{"formula": "VB2 on c-BN(001)", "xc": "ML-r2SCAN", "energy per unit interface area [J/m²]": 4.34}
{"formula": "Ge (100) covered by Gd3Si5", "xc": "ML-r2SCAN", "energy per unit interface area [J/m²]": 0.09}